Properties predicted by machine learning for materials that may not exist (not simulated directly):

According to ML-r2SCAN, tetragonal FeRh3W2 in P4/mmm has a C66 of 90.8 GPa.
At the ML-r2SCAN level, Sr2SnPt3Al4 in P-4m2 shows a C66 of 23.7 GPa.
At the ML-r²SCAN+U level, monoclinic CoCuF6Sr in C2 shows a C66 of 21.1 GPa.
According to ML-r2SCAN, orthorhombic Ga9Ge3Ta4 in Pbcm has a C66 of 81.3 GPa.
According to ML-r2SCAN, Sc2Zn4AlLu in Amm2 has a C66 of 75.6 GPa.
According to ML-r2SCAN, Y4Ni9B8Pt16 in I4/mcm has a C66 of 87.2 GPa.
According to ML-r2SCAN, orthorhombic Fe4Se8VW in Pnnm has a C66 of 22.7 GPa.
According to ML-r²SCAN+U, orthorhombic O24P2SrTi9V2 in Pnma has a C66 of 63.7 GPa.
According to ML-r2SCAN, HfCoRh2 in P4/mmm has a C66 of 124.8 GPa.
According to ML-r2SCAN, orthorhombic AgMgScSn in Pmmm has a C66 of 49.7 GPa.
At the ML-r2SCAN level, LiAl3As2Te2 in P-1 shows a C66 of 19.8 GPa.
At the ML-r²SCAN+rVV10 level, orthorhombic Ba2InSe5Y in Cmc21 shows a C66 of 25.9 GPa.
At the ML-r²SCAN+rVV10 level, monoclinic Ca2HfTe4 in P21/m shows a C66 of 12.8 GPa.
At the ML-r²SCAN+U level, orthorhombic CrF5Sr in P212121 shows a C66 of 29.7 GPa.
At the ML-r2SCAN level, PdV2Mn3 in P4/mmm shows a C66 of 82.1 GPa.
At the ML-r2SCAN level, Hf4Mg6In5Ni15 in Cm shows a C66 of 59.2 GPa.